cubic CMg₇Ti₈ (Fm3̄m, no. 225), magnesium vacancy (V_{Mg}) diffusion, path: the easiest / ML-r2SCAN on a learned potential's paths / migration barrier 0.51 eV
monoclinic O₆ReSb (P2₁/m, no. 11), antimony vacancy (V_{Sb}) diffusion, ion charge: 3, path: the easiest / ML-HSE06 on a learned potential's paths / migration barrier 2.38 eV